| Formula | Symmetry | Case | Method | Workfunction [eV] |
|---|---|---|---|---|
| C4 Pt1 Th6 | Cmcm, no. 63 | (111) face | ML-r2SCAN | 2.71 |